These calculated values have been blurred a little, so none is exact

| Formula | Space group | Case | Theory | Result |
|---|---|---|---|---|
| wurtzite aluminum nitride | P63mc, no. 186 | O-Hf pair (O(N)–Hf(Al)) | approximate HSE06 hybrid DFT | binding energy (positive if they attract) (Hf_Al(0) + O_N(-1) → Hf_Al–O_N(-1)) 1.79 eV |
| monoclinic HfO2 | P21/c | La on Hf's site next to Si on Hf's site | approximate HSE06 hybrid DFT | transition level below conduction band (0/-1) 4.64 eV |